Machine-learning estimates, not calculations

ScRh3(111) [Pm-3m] grown on ScAs(100) [Fm-3m] by estimated r2SCAN+rVV10 => work of separation (WoS) 2.51 J m⁻²
Pn-3m Cu2O(110) on Immm RbO(011) by estimated r2SCAN+rVV10 => work of separation (WoS) 1.05 J m⁻²
Ta2C(0001) [P-3m1] grown on PtSn(10-10) [P6_3/mmc] by estimated r2SCAN+rVV10 => work of separation (WoS) 3.26 J m⁻²
MgSiN2(010) [Pna2_1] grown on InBO3(10-11) [R-3c] by estimated r2SCAN+rVV10 => work of separation (WoS) 1.76 J m⁻²
I41/amd Sn(100) on Pm-3m Ti3AlC(110) by estimated r2SCAN+rVV10 => work of separation (WoS) 3.33 J m⁻²
Pm-3n V3Ge(100) on Fd-3m NdPt2(100) by estimated r2SCAN+rVV10 => work of separation (WoS) 3.64 J m⁻²
W2C(010) [Pbcn] grown on CrSb(10-10) [P6_3/mmc] by estimated r2SCAN+rVV10 => work of separation (WoS) 2.96 J m⁻²
Mo2N(001) (anti-anatase structure) covered by TiAl(101) by estimated r2SCAN+rVV10 (remark: this method has passed no lab check, and failed one on pairs that react) => interfacial cleavage energy 3.63 J m⁻²
ScS(100) [Fm-3m] grown on Ba3TiS5(001) [I4/mcm] by estimated r2SCAN+rVV10 (remark: this method failed a lab check: work of separation) => work of separation (WoS) 0.61 J m⁻²
LaOS(201) [Cmce] grown on KHoS2(10-14) [R-3m] by estimated r2SCAN+rVV10 => work of separation (WoS) 0.76 J m⁻²
TiTc(111) [Pm-3m] grown on TlErS2(0001) [R-3m] by estimated r2SCAN+rVV10 (remark: this method failed a lab check: work of separation) => work of separation (WoS) 1.53 J m⁻²
ZnCl2(110) [Pna2_1] grown on As2Te3(100) [C2/m] by estimated r2SCAN+rVV10 => work of separation (WoS) 0.32 J m⁻²
P63/mcm Ti5Si3(0001) on R-3m Ge4As2Te7(0001) by estimated r2SCAN+rVV10 (remark: this method failed a lab check: work of separation) => work of separation (WoS) 2.42 J m⁻²
MgGa2O4(001) (spinel structure) covered by AgMg(110) by estimated r2SCAN+rVV10 (remark: this method failed a lab check: a work of adhesion's change between two substrates) => interfacial cleavage energy 0.8 J m⁻²
YCu5(10-10) [P6/mmm] grown on Ru(10-10) [P6_3/mmc] by estimated r2SCAN+rVV10 => work of separation (WoS) 3.79 J m⁻²
BaF2(111) [Fm-3m] grown on ScN(100) [Fm-3m] by estimated r2SCAN+rVV10 => work of separation (WoS) 0.53 J m⁻²